These calculated values have been blurred a little, so none is exact

| Formula | Space group | Case | Theory | Remark | Result |
|---|---|---|---|---|---|
| germanium | - | 1NN complex of a single F interstitial with Sb at a site normally held by Ge | approximate HSE06 | - | binding energy of the complex formed via Sb_Ge(+1) + F_i(-1) → Sb_Ge–F_i(0) 0.71 eV |
| rhombohedral LaAlO3 | - | one Si atom in place of a host Al atom as a nearest neighbour of an empty O lattice site | approximate HSE06 | - | binding energy for Si_Al(+1) + v_O(0) → Si_Al–v_O(+1) -0.02 eV |
| α-quartz SiO2 | - | complex of a Mg_Si substitution and a Cu interstitial | approximate HSE06 | Mg_Si–Cu_i(0) can rearrange into a lower defect; Mg_Si–Cu_i can rearrange into a lower defect | (0/-1) level measured from the valence band maximum 3.64 eV |
| MgO | Fm-3m | B on Mg's site next to B on Mg's site | approximate HSE06 | - | neutral complex dissociation energy 4.56 eV |